Estimates for ideal, clean interfaces

D03 Fe3Al (100) deposited on zircon-type ZrSiO4 (110); ML-r2SCAN+rVV10 (remark: this method failed a lab check: work of separation); work of separation 1.4 J/m²
orthorhombic BaAg2 (011) deposited on bcc W (100); ML-r2SCAN+rVV10; work of separation 2.3 J/m²
monoclinic TaTe2 (20-1) deposited on rosiaite-type PbSb2O6 (11-20); ML-r2SCAN+rVV10 (remark: this method failed a lab check: work of separation); work of separation 0.3 J/m²
P6/mmm ThNi2(0001) on Fmmm Cs2P3(111); ML-r2SCAN+rVV10 (remark: this method failed a lab check: work of separation); work of separation 1.1 J/m²
film of Cu3Au (111) on ZnTiO3 (10−14); ML-r2SCAN+rVV10 (remark: this method failed a lab check: a work of adhesion's change between two substrates); work of separation 0.9 J/m²
tetragonal K2UO4 (001) deposited on orthorhombic RuSb2 (010); ML-r2SCAN+rVV10; work of separation 0.3 J/m²
C2/m Nb2Se(001) on Fm-3m Rh(100); ML-r2SCAN+rVV10; work of separation 2.8 J/m²
orthorhombic TiGe2 (111) deposited on hexagonal V2AlC (0001); ML-r2SCAN+rVV10; work of separation 4 J/m²
orthorhombic MoO3 (100) deposited on kesterite Cu2ZnGeTe4 (001); ML-r2SCAN+rVV10; work of separation 0.3 J/m²
film of RuAl (110) on Si-terminated CoSi (111); ML-r2SCAN+rVV10 (remark: this method has passed no lab check, and failed one on pairs that react); work of separation 4 J/m²
tetragonal Sn (101) deposited on trigonal Er2O2Se (0001); ML-r2SCAN+rVV10 (remark: this method failed a lab check: work of separation); work of separation 0.7 J/m²
I41md NbP(103) on Cmcm YGe(111); ML-r2SCAN+rVV10; work of separation 2.1 J/m²
rhombohedral Zr3O (0001) deposited on α-BiNbO4 (010); ML-r2SCAN+rVV10 (remark: this method failed a lab check: work of separation); work of separation 2.1 J/m²
α2-Ti3Al (0001) deposited on tetragonal SnO2 (101); ML-r2SCAN+rVV10 (remark: this method failed a lab check: work of separation); work of separation 5.4 J/m²
fcc Au (111) deposited on cubic HfO2 (110); ML-r2SCAN+rVV10 (remark: this method failed a lab check: work of separation); work of separation 0.9 J/m²
orthorhombic ZrGe2 (021) deposited on marcasite-type NiSb2 (110); ML-r2SCAN+rVV10; work of separation 2 J/m²
cubic TaIr3 (100) deposited on bcc W (110); ML-r2SCAN+rVV10; work of separation 6.3 J/m²
film of CoAl (110) on LiTaO3 (10−10); ML-r2SCAN+rVV10 (remark: this method failed a lab check: a work of adhesion's change between two substrates); work of separation 1.3 J/m²
hexagonal Zr5Si3 (10-10) deposited on rhombohedral Bi (01-12); ML-r2SCAN+rVV10; work of separation 2.4 J/m²
Sr(111) on V2C(110) (ζ-Fe2N structure); ML-r2SCAN+rVV10 (remark: this method has passed no lab check, and failed one on pairs that react); work of separation 2.1 J/m²
β′-TaRu (101) deposited on AlB2-type YSi2 (11-20); ML-r2SCAN+rVV10; work of separation 3 J/m²
tetragonal Hf3Te2 (001) deposited on PbFCl-type CaHBr (001); ML-r2SCAN+rVV10 (remark: this method failed a lab check: work of separation); work of separation 0.3 J/m²
bcc Cr (111) deposited on cubic TiIr3 (111); ML-r2SCAN+rVV10; work of separation 4.5 J/m²
Pm-3m Mg3NF3(100) on Fm-3m LiCl(100); ML-r2SCAN+rVV10; work of separation 0.4 J/m²